Estimated by a model fitted to DFT

ML-predicted HSE06 run on wurtzite AlN, Sc on Al's site next to interstitial O finished: defect-pair binding energy for Sc_Al(0) + O_i(0) → Sc_Al–O_i(0) = 0.52 eV
ML-predicted HSE06 run on β-Si3N4, Na_Si-Re_Si pair finished: binding energy (positive if they attract) (between neutral defects) = 3.65 eV
ML-estimated HSE06 run on 4H-SiC, complex of a germanium atom occupying a silicon site and a Cr_i interstitial finished: defect-pair binding energy for Ge_Si(0) + Cr_i(-1) → Ge_Si–Cr_i(-1) = -0.02 eV
ML-HSE06 run on silicon, extra Mn atom between lattice sites next to Zn occupying one Si site finished: binding energy of the +1 complex = 2.03 eV